Machine-learning estimates, not calculations

cubic TmTl(111)/trigonal AgScSe2(10-12) stack by surrogate r²SCAN+rVV10 (remark: this method failed a lab check: work of separation) => work of separation per unit area 1.65 J m-2
P63/mmc Co(10-11) on C2/m Gd3BiO3(100) by surrogate r²SCAN+rVV10 (remark: this method failed a lab check: work of separation) => work of separation per unit area 2.33 J m-2
tetragonal In(101)/cubic LiF(100) stack by surrogate r²SCAN+rVV10 (remark: this method failed a lab check: work of separation) => work of separation per unit area 0.26 J m-2
R-3c LaCuO3(01-12) on Pm-3m LaZn(100) by surrogate r²SCAN+rVV10 => work of separation per unit area 7.9 J m-2
cubic TaIr3(111)/cubic YPt2(111) stack by surrogate r²SCAN+rVV10 => work of separation per unit area 4.48 J m-2
film of TiN(001) on Al-terminated γ-LiAlO2-type LiAlO2(101) by surrogate r²SCAN+rVV10 (remark: this method failed a lab check: a work of adhesion's change between two substrates) => interface separation energy 1.24 J m-2
tetragonal Ta2Se(001)/hexagonal Be(0001) stack by surrogate r²SCAN+rVV10 => work of separation per unit area 0.54 J m-2
I41/amd Sn(110) on Fm-3m LuS(100) by surrogate r²SCAN+rVV10 => work of separation per unit area 1.24 J m-2
rhombohedral PdCoO2(0001)/cubic Mg2Sn(111) stack by surrogate r²SCAN+rVV10 (remark: this method failed a lab check: work of separation) => work of separation per unit area 3.13 J m-2
cubic NbN(100)/orthorhombic ScGe2(021) stack by surrogate r²SCAN+rVV10 => work of separation per unit area 1.71 J m-2
orthorhombic Ir2Si(001)/rhombohedral Ba2NF(10-14) stack by surrogate r²SCAN+rVV10 (remark: this method failed a lab check: work of separation) => work of separation per unit area 2.19 J m-2
Fm-3m Co(100) on Fm-3m K2SnCl6(100) by surrogate r²SCAN+rVV10 (remark: this method failed a lab check: work of separation) => work of separation per unit area 0.39 J m-2
Pm-3m BaNbO3(100) on Im-3m Ta(111) by surrogate r²SCAN+rVV10 => work of separation per unit area 3.18 J m-2
Pd(001) on Si-ended Mo5Si3(110) (W5Si3 structure) by surrogate r²SCAN+rVV10 (remark: this method has passed no lab check, and failed one on pairs that react) => interface separation energy 4.12 J m-2
cubic FeRh(110)/monoclinic Lu2WO6(101) stack by surrogate r²SCAN+rVV10 (remark: this method failed a lab check: work of separation) => work of separation per unit area 1.69 J m-2
trigonal ZrSe2(0001)/trigonal AgScSe2(0001) stack by surrogate r²SCAN+rVV10 => work of separation per unit area 0.65 J m-2
Fm-3m K2PdCl6(110) on Pnma Sr3SiO(001) by surrogate r²SCAN+rVV10 => work of separation per unit area 2.01 J m-2
cubic Co2MnGa(111)/tetragonal TiAl3(001) stack by surrogate r²SCAN+rVV10 => work of separation per unit area 4.57 J m-2
rhombohedral MgTiO3(0001)/tetragonal BaSe3(100) stack by surrogate r²SCAN+rVV10 => work of separation per unit area 0.45 J m-2
hexagonal FeSn(0001)/cubic InTe(111) stack by surrogate r²SCAN+rVV10 => work of separation per unit area 1.24 J m-2
hexagonal Hf(0001)/tetragonal IrO2(110) stack by surrogate r²SCAN+rVV10 => work of separation per unit area 5.69 J m-2
cubic LuPd(110)/hexagonal ZrB2(10-11) stack by surrogate r²SCAN+rVV10 => work of separation per unit area 2.77 J m-2
tetragonal TiAl3(001)/cubic Ti3AlC(100) stack by surrogate r²SCAN+rVV10 => work of separation per unit area 3.5 J m-2
cubic K2S(111)/hexagonal WSe2(0001) stack by surrogate r²SCAN+rVV10 => work of separation per unit area 0.24 J m-2
trigonal TiSe2(0001)/cubic V3Sn(111) stack by surrogate r²SCAN+rVV10 => work of separation per unit area 2.03 J m-2
cubic ZrRh3(110)/cubic PtSn2(111) stack by surrogate r²SCAN+rVV10 => work of separation per unit area 3.3 J m-2
P21/c MoO2(010) on I4/mcm TiSb2(112) by surrogate r²SCAN+rVV10 => work of separation per unit area 1.58 J m-2
cubic NbC(100)/hexagonal BaAgSb(10-12) stack by surrogate r²SCAN+rVV10 (remark: this method failed a lab check: work of separation) => work of separation per unit area 1.02 J m-2
film of AgMg(110) on orthorhombic perovskite-type NaTaO3(120) by surrogate r²SCAN+rVV10 (remark: this method failed a lab check: a work of adhesion's change between two substrates) => interface separation energy 0.73 J m-2
tetragonal YB4(100)/trigonal SrZn2P2(0001) stack by surrogate r²SCAN+rVV10 (remark: this method failed a lab check: work of separation) => work of separation per unit area 2.11 J m-2
film of V(110) on olivine-type BeAl2O4(101) by surrogate r²SCAN+rVV10 (remark: this method failed a lab check: a work of adhesion's change between two substrates) => interface separation energy 2.18 J m-2
film of Ru(0001) on rhombohedral MoB2-type MoB2(10−14) by surrogate r²SCAN+rVV10 (remark: this method has passed no lab check, and failed one on pairs that react) => interface separation energy 4.28 J m-2